Rough figures, taken from calculations and perturbed at random

{"compound": "4H-SiC", "space_group": "P63mc", "system": "Cl on C's site next to Ga on Si's site", "method": "approximate hybrid DFT (HSE06)", "transition level above valence band (+2/+1) [eV]": 1.73}